ML-DFT-r2SCAN gives CaMg2Cu9 (R-3m) a shear modulus of 44 GPa.
ML-DFT-r2SCAN predicts that the B–Pd antisite pair in EuGdB₁₂Pd₂₄ (R3̄m) (charge: 0) has an antisite pair formation energy (nearby sites) of 2.8 eV.